Estimates only: a machine-learned model predicted what each named method would give, and no value below is a calculation or measurement. Some random noise has been added.

When Ru (0001) on fluorite-structured SrF2 (110) with 6.4e14 N atoms per square centimetre between them (remark: not checked against measurements) is treated with surrogate r²SCAN, the relaxed work of separation (impurity left on the energetically preferred surface) is about 0.2 J/m2.
According to surrogate r2SCAN+rVV10, the relaxed separation energy per unit area for Cu (111) bonded to Al2O3 (0001) (corundum type) with N at a dose of 3.8e14 cm^-2 in between (remark: this method failed a lab check: a work of adhesion's change between two substrates) equals 0.9 J/m2.
If you need the relaxed work of adhesion for Rh (001) on delafossite-structured PdCoO2 (01-12) with a sheet density of 1.4e15 O atoms per cm² trapped beneath the film (remark: not checked against measurements), surrogate r²SCAN gives 1.3 J/m2.
For the Al3Sc (111)/delafossite-structured PtCoO2 (01-12) interface after the addition of a sheet density of 8.3e14 F atoms per cm² (remark: this method has passed no lab check, and failed one on pairs that react), the interfacial work of separation (both surfaces relaxed, impurity retained by the one that binds it more strongly) at the surrogate r2SCAN+rVV10 level of theory is 1.6 J/m2.
Within surrogate r²SCAN, the work of separation (relaxed, with the impurity staying on whichever surface gives the lower energy) for CrB-structured VB (111) covered first with S at a dose of 7.6e14 cm^-2 and then with Au (001) (remark: not checked against measurements) comes to about 0.3 J/m2.
Within the surrogate r2SCAN+rVV10 approximation, the separation energy per unit area (after relaxation, impurity kept on the side that minimizes the energy) for Cu (111) on X1 oxyorthosilicate-structured La2SiO5 (100) with C at a coverage of 1/4 ML where the two meet (remark: this method failed a lab check: a work of adhesion's change between two substrates) takes the value about 1.0 J/m2.
For the work of adhesion (energy per area to part the interface into relaxed surfaces, leaving the impurity where the energy is lower) for the La (001)/anti-CdI2-structured Nb2C (01-11) interface with an amount of F equivalent to 0.88 ML (remark: this method has passed no lab check, and failed one on pairs that react), the surrogate r2SCAN+rVV10 value is about 2.1 J/m2.
Surrogate r²SCAN predicts the relaxed work of separation (cost per unit area of detaching the film, with the impurity on the more favourable face) for an overlayer of Pt (111) on fluorite-structured CaF2 (111) with a sheet density of 1.2e15 N atoms per cm² at the buried interface (remark: not checked against measurements) to be 0.2 J/m2.
With the surrogate r²SCAN functional, the film-substrate work of separation (including relaxation, with the impurity remaining on the surface where it is more stable) for Ag (111) on MnP-structured NiGe (111) with 4.9e14 atoms/cm² of Cl trapped beneath the film (remark: not checked against measurements) works out to 0.2 J/m2.
Modelling Al2O3 (11-20) (corundum type) coated with Ni (001), with 9.8 B atoms per square nanometre at the boundary (remark: not checked against measurements) with surrogate r²SCAN, one finds that the work of adhesion (energy per area to part the interface into relaxed surfaces, leaving the impurity where the energy is lower) is 1.21 J/m2.
The surrogate r²SCAN relaxed adhesion energy (work per area to split the interface, minimized over which surface keeps the impurity) for ruthenium diboride-structured RuB2 (110) coated with Ir (111), with F at 0.18 monolayer coverage at the boundary (remark: not checked against measurements) is 1.55 J/m2.
